Q: What does ML-r2SCAN+rVV10 shifted to the HSE06 gap give for Cs2Mg2O3 (cesium magnesium oxide) (#12)?
A: The direct absorption at 589 nm is 0.0 per μm.

Task: estimate the ML-r2SCAN+SOC result for RbICl (#139).
Answer: conduction spin splitting coefficient α 0.0000 eV Å

Task: estimate the ML-r2SCAN meta-GGA result for MoSi2S (#12).
Answer: width of hyperbolic range 0.000 eV

Task: estimate the ML-r2SCAN meta-GGA result for La2TiO5 (lanthanum titanium oxide) (#62).
Answer: highest phonon frequency 877 cm-1

Task: estimate the ML-r2SCAN+rVV10 result for Nb3W2Si3C (#123).
Answer: states at Fermi level 0.405 per eV per atom

Q: What does ML-r2SCAN meta-GGA give for ZrSc2Co6P4 (zirconium scandium cobalt phosphide) (#75)?
A: The vibrational free energy (298 K) is 17 meV/atom.

Q: What does ML-r2SCAN+rVV10 shifted to the HSE06 gap give for Tl2SnAs2O6 (#88)?
A: The onset of direct absorption at 10 per μm is 4.02 eV.

Task: estimate the ML-r2SCAN meta-GGA result for intermetallic Nb2Sn (#139).
Answer: formation energy with spin-orbit coupling -0.20 eV/atom

Task: estimate the ML-r2SCAN+rVV10 and r2SCAN result for CsSc3Tl2Se2O12 (#163).
Answer: mean longitudinal polar phonon 43.7 meV

Task: estimate the ML-r2SCAN+rVV10 result for C17H13F3O2S (#2).
Answer: elastic constant (C11) 16 GPa

Task: estimate the ML-r2SCAN+U result for GdCr3(LuO3)4 (R32).
Answer: transverse sound speed 3.19 km/s

Q: What does ML-r2SCAN+SOC give for BiTlF6 (bismuth thallium fluoride) (#148)?
A: The conduction spin splitting coefficient α is 0.0000 eV Å.

Task: estimate the ML-r2SCAN meta-GGA result for CaLa2PdAu5In3 (#44).
Answer: interband ε2 (0.75 eV) 57

Q: What does ML-r2SCAN meta-GGA give for AlV4RhW3 (Pm)?
A: The daylight through a 10 nm film is 15.3 %.

Q: What does ML-r2SCAN meta-GGA give for Fe2Mg8Sb (iron magnesium antimonide) (#1)?
A: The resistivity times mean free path along worst axis is 57 ×10⁻¹⁶ Ω m².

Q: What does ML-r2SCAN+U+rVV10 shifted to the HSE06 gap give for Ru2IBr2Cl (#31)?
A: The birefringence at long wavelengths is 0.45.